Estimated by a model fitted to DFT

Formula  Functional  Remark  W_sep [J/m²]
Pm-3m HfRu(100) on I-42d CuInSe2(110)  surrogate r2SCAN+rVV10  this method failed a lab check: work of separation  2.6